Estimates for ideal, clean interfaces

Au (111)/CaWO<sub>4</sub> (001) interface by estimated r2SCAN+rVV10 (remark: this method failed a lab check: a work of adhesion's change between two substrates) → interface separation energy 0.4 J/m^2
PdAs<sub>2</sub> (100) [Pa-3]/Ta<sub>4</sub>AlC<sub>3</sub> (0001) [P6<sub>3</sub>/mmc] by estimated r2SCAN+rVV10 → work of separation per unit area 3.3 J/m^2
Sn (100) [I4<sub>1</sub>/amd]/Ti<sub>3</sub>B<sub>4</sub> (001) [Immm] by estimated r2SCAN+rVV10 → work of separation per unit area 2.8 J/m^2
NbSi<sub>2</sub> (10-10) [P6<sub>2</sub>22]/LaMg (100) [Pm-3m] by estimated r2SCAN+rVV10 → work of separation per unit area 3.2 J/m^2
Cu (111) [Fm-3m]/BaWO<sub>4</sub> (101) [I4<sub>1</sub>/a] by estimated r2SCAN+rVV10 (remark: this method failed a lab check: work of separation) → work of separation per unit area 0.5 J/m^2
Ni<sub>2</sub>Si (100) [Pnma]/Sr<sub>3</sub>SiO (010) [Pnma] by estimated r2SCAN+rVV10 (remark: this method failed a lab check: work of separation) → work of separation per unit area 1.8 J/m^2
Rh<sub>2</sub>P (111) [Fm-3m]/CuAl (10-1) [C2/m] by estimated r2SCAN+rVV10 → work of separation per unit area 3.1 J/m^2
Pt (001)/B-terminated YB<sub>2</sub> (0001) interface by estimated r2SCAN+rVV10 (remark: this method has passed no lab check, and failed one on pairs that react) → interface separation energy 5.3 J/m^2
Fd-3m LuIr2(110) on Im-3m Cs(110) by estimated r2SCAN+rVV10 → work of separation per unit area 1.2 J/m^2
PdGe (111) [Pnma]/Sm<sub>2</sub>O<sub>2</sub>S (0001) [P-3m1] by estimated r2SCAN+rVV10 (remark: this method failed a lab check: work of separation) → work of separation per unit area 1.1 J/m^2
MgCu<sub>2</sub> (110) [Fd-3m]/LiPd (0001) [P-6m2] by estimated r2SCAN+rVV10 → work of separation per unit area 2.9 J/m^2
LuMg (100) [Pm-3m]/Pd<sub>3</sub>S (001) [Cmcm] by estimated r2SCAN+rVV10 → work of separation per unit area 4.7 J/m^2
P63/mmc V2AlC(0001) on P6/mmm SrPd5(0001) by estimated r2SCAN+rVV10 → work of separation per unit area 4.8 J/m^2
Ta (110) [Im-3m]/NbSi<sub>2</sub> (0001) [P6<sub>2</sub>22] by estimated r2SCAN+rVV10 → work of separation per unit area 5.1 J/m^2
ScNbO<sub>4</sub> (010) [P2/c]/HfO<sub>2</sub> (010) [Pbca] by estimated r2SCAN+rVV10 → work of separation per unit area 2.9 J/m^2
Zr<sub>2</sub>InN (0001) [P6<sub>3</sub>/mmc]/PbS (100) [Fm-3m] by estimated r2SCAN+rVV10 (remark: this method failed a lab check: work of separation) → work of separation per unit area 3.2 J/m^2
Ag (001)/B-terminated ScB<sub>2</sub> (0001) interface by estimated r2SCAN+rVV10 (remark: this method has passed no lab check, and failed one on pairs that react) → interface separation energy 2.9 J/m^2
NdS (100) [Fm-3m]/LuPd (110) [Pm-3m] by estimated r2SCAN+rVV10 → work of separation per unit area 1.3 J/m^2
YGe (001) [Cmcm]/Cd (0001) [P6<sub>3</sub>/mmc] by estimated r2SCAN+rVV10 → work of separation per unit area 1.4 J/m^2
RuAl(110) on RhSi(001) (FeSi structure) by estimated r2SCAN+rVV10 (remark: this method has passed no lab check, and failed one on pairs that react) → interface separation energy 3.6 J/m^2
Mg (0001)/Ti-terminated Ti<sub>3</sub>SiC<sub>2</sub> (0001) interface by estimated r2SCAN+rVV10 (remark: this method has passed no lab check, and failed one on pairs that react) → interface separation energy 2.6 J/m^2
Rh (111) [Fm-3m]/Ta<sub>3</sub>Al<sub>2</sub>C (110) [P4<sub>1</sub>32] by estimated r2SCAN+rVV10 → work of separation per unit area 5.3 J/m^2
Cu(111) on NbSi2(0001) (C40 structure) by estimated r2SCAN+rVV10 (remark: this method has passed no lab check, and failed one on pairs that react) → interface separation energy 3.3 J/m^2
TaB<sub>2</sub> (10-11) [P6/mmm]/Mg (10-10) [P6<sub>3</sub>/mmc] by estimated r2SCAN+rVV10 → work of separation per unit area 1.8 J/m^2